# Neural-network predictions for known or invented materials

ML-r2SCAN+rVV10 with HSE06 band edges run on RbI(110)/ScNiSb(110) stack finished: valence-band edge of RbI above that of ScNiSb = -3.90 eV
ML-r2SCAN+rVV10 with HSE06 band edges run on R-3m Sr3V2O8(0001) on R3c BiAlO3(11-20) finished: valence-band edge of Sr₃V₂O₈ above that of BiAlO₃ = -0.59 eV
ML-r2SCAN+rVV10 with HSE06 band edges run on AlSb(110)/BaBiO₃(201̄) stack finished: valence-band edge of AlSb above that of BaBiO₃ = 0.27 eV
ML-r2SCAN+rVV10 with HSE06 band edges run on cubic CdS(110)/InAs(110) stack, coincidence cell 2 finished: valence-band edge of CdS above that of InAs = -1.29 eV
ML-r2SCAN+rVV10 with HSE06 band edges run on P21/c BaO2H2(10-1) on Pnma LaYO3(001) finished: valence-band edge of BaO₂H₂ above that of LaYO₃ = -1.19 eV
ML-r2SCAN+rVV10 with HSE06 band edges run on NaCl(100)/cubic ZnF₂(111) stack finished: valence-band edge of NaCl above that of ZnF₂ = 1.79 eV
ML-r2SCAN+rVV10 with HSE06 band edges run on InVO₄(001)/BeSe(110) stack finished: valence-band edge of InVO₄ above that of BeSe = -2.50 eV
ML-r2SCAN+rVV10 with HSE06 band edges run on P-4m2 Ga2AsP(001) [zincblende (100)] on I-42d CuInS2(110) finished: valence-band edge of Ga₂AsP above that of CuInS₂ = 0.29 eV
ML-r2SCAN+rVV10 with HSE06 band edges run on Lu₂WO₆(001)/InSb(110) stack finished: valence-band edge of Lu₂WO₆ above that of InSb = -3.68 eV
ML-r2SCAN+rVV10 with HSE06 band edges run on RuSb₂(110)/Al₄C₃(0001) stack finished: valence-band edge of RuSb₂ above that of Al₄C₃ = 0.29 eV
ML-r2SCAN+rVV10 with HSE06 band edges run on KF(100)/CaBr₂(110) stack finished: valence-band edge of KF above that of CaBr₂ = 0.11 eV
ML-r2SCAN+rVV10 with HSE06 band edges run on Pnma GeSe(100) on I-42d AgGaS2(110) finished: valence-band edge of GeSe above that of AgGaS₂ = 0.99 eV
ML-r2SCAN+rVV10 with HSE06 band edges run on InAs(111)A/BaTe₂(101) stack finished: valence-band edge of InAs above that of BaTe₂ = -0.04 eV
ML-r2SCAN+rVV10 with HSE06 band edges run on Pm-3m Ca3SnO(110) on P4/nmm SmSF(001) (remark: 4f levels left out) finished: valence-band edge of Ca₃SnO above that of SmSF = 2.87 eV
ML-r2SCAN+rVV10 with HSE06 band edges run on Na₂Te(110)/RbAu(110) stack finished: valence-band edge of Na₂Te above that of RbAu = -1.35 eV
ML-r2SCAN+rVV10 with HSE06 band edges run on ZrMo₂O₈(111̄)/AlInN₂(100) [wurtzite (11-20)] stack finished: valence-band edge of ZrMo₂O₈ above that of AlInN₂ = -1.91 eV